Estimated by a model fitted to DFT

{"formula": "α-quartz SiO2", "case": "nearest-neighbour pair of a single Te atom replacing O and an extra C atom between lattice sites", "xc": "surrogate HSE06", "pair binding energy at total charge -2 [eV]": 1.56}
{"formula": "monoclinic ZrO2", "case": "interstitial Li immediately neighbouring Mn occupying one Zr site", "xc": "ML-estimated HSE06", "binding energy of the -2 complex [eV]": 1.05}
{"formula": "baddeleyite-type HfO2", "case": "Li on Hf's site next to interstitial N", "xc": "ML-HSE06", "binding energy evaluated at mid-gap [eV]": 1.7}
{"formula": "crystalline InGaZnO4, with Ga and Zn ordered in rows", "case": "Li on Zn's site next to Si on O's site", "xc": "surrogate HSE06", "defect-pair binding energy for Li_Zn(-1) + Si_O(+4) → Li_Zn–Si_O(+3) [eV]": 2.49}
{"formula": "bixbyite In2O3", "case": "nearest-neighbour configuration of a vacancy left by a missing O atom and the Li_i defect", "xc": "ML-estimated HSE06", "binding energy (Fermi level at the conduction band's bottom) [eV]": -0.02}
{"formula": "4H-SiC", "case": "Sc atom occupying a Si site next to interstitial H", "xc": "ML-predicted HSE06", "binding energy with the Fermi level at mid-gap [eV]": 1.69}
{"formula": "fluorite CaF2", "case": "Na on Ca's site next to S on F's site", "xc": "ML-HSE06", "stabilization energy of the pair in Na_Ca(-1) + S_F(-1) → Na_Ca–S_F(-2) [eV]": -0.17}
{"formula": "α-Al2O3", "case": "O atom at an interstitial site beside Zn replacing an Al atom", "xc": "surrogate HSE06", "fixed-charge binding energy for Zn_Al(-1) + O_i(-2) → Zn_Al–O_i(-3) [eV]": -0.52}
{"formula": "zinc-blende BAs", "case": "complex of Zn in place of one B atom and a B vacancy", "xc": "estimated HSE06", "energy released by the reaction Zn_B(-1) + v_B(-1) → Zn_B–v_B(-2) [eV]": 0.25}
{"formula": "rutile SnO2", "case": "interstitial Cr beside Ta substituting for Sn", "xc": "ML-estimated HSE06", "binding energy (positive if they attract) (Ta_Sn(+1) + Cr_i(0) → Ta_Sn–Cr_i(+1)) [eV]": 0.32}
{"formula": "zinc-blende SiGe", "case": "Ag-on-Si substitution paired with the C_Si substitutional defect at nearest-neighbour distance, an ordered alloy", "xc": "ML-estimated HSE06", "binding energy in the neutral charge state [eV]": 0.34}
{"formula": "monoclinic Ga2O3", "case": "nearest-neighbour configuration of an extra O atom between lattice sites and the Li_Ga substitutional defect", "xc": "ML-HSE06", "complex binding energy, Li_Ga(-1) + O_i(0) → Li_Ga–O_i(-1) [eV]": 1.59}
{"formula": "A-type La2O3", "case": "C replacing a La atom paired with a F interstitial", "xc": "surrogate HSE06", "charge-conserving binding energy for C_La(+2) + F_i(+1) → C_La–F_i(+3) [eV]": 0.67}
{"formula": "2H-AlN", "case": "nearest-neighbor pair of Sn substituting for Al and Fe in place of one Al atom", "xc": "ML-predicted HSE06", "charge-conserving binding energy for Fe_Al(-1) + Sn_Al(+1) → Fe_Al–Sn_Al(0) [eV]": 0.65}
{"formula": "zinc-blende ZnTe", "case": "interstitial K next to interstitial Na", "xc": "ML-predicted HSE06", "binding energy (positive if they attract) (Fermi level at mid-gap) [eV]": -0.23}
{"formula": "rock-salt MgO", "case": "Sb occupying one Mg site paired with Lu on the Mg sublattice at nearest-neighbour distance", "xc": "surrogate HSE06", "complex binding energy with E_F at the conduction band's bottom [eV]": 1.12}